Estimated by a model fitted to DFT

monoclinic HfO2, first-neighbour pair formed by Ta on the Hf sublattice and interstitial Co by ML-predicted HSE06 -> binding energy of the 0 complex 0.43 eV